{"formula": "Pm-3m TiRe(100)/P4/nmm ZrS(001)", "xc": "ML-r²SCAN+rVV10", "shortest nearest-neighbour distance across the interface [Å]": 2.4}
{"formula": "R-3c AlF3(01-12)/P2_13 RuSi(100)", "xc": "ML-r²SCAN+rVV10", "shortest nearest-neighbour distance across the interface [Å]": 2.0}
{"formula": "Pm-3m CsCl(110)/Cmc2_1 Rb2S3(110)", "xc": "ML-r²SCAN+rVV10", "shortest nearest-neighbour distance across the interface [Å]": 3.2}
{"formula": "Pnma Ni2Si(001)/R3m BaTiO3(11-20)", "xc": "ML-r²SCAN+rVV10", "shortest nearest-neighbour distance across the interface [Å]": 1.7}
{"formula": "Pmmn Ag3Sn(100)/P-4m2 InGaP2(001) [zincblende (100)]", "xc": "ML-r²SCAN+rVV10", "shortest nearest-neighbour distance across the interface [Å]": 2.5}
{"formula": "R-3m PtTe(0001) on Pm-3m SrTiO3(100)", "xc": "ML-r²SCAN+rVV10", "shortest nearest-neighbour distance across the interface [Å]": 3.1}
{"formula": "C2/c BiO2(100)/Fd-3m ZnAl2O4(110)", "xc": "ML-r²SCAN+rVV10", "shortest nearest-neighbour distance across the interface [Å]": 1.9}
{"formula": "R-3m CsICl2(01-12)/Fm-3m NaF(100)", "xc": "ML-r²SCAN+rVV10", "shortest nearest-neighbour distance across the interface [Å]": 2.9}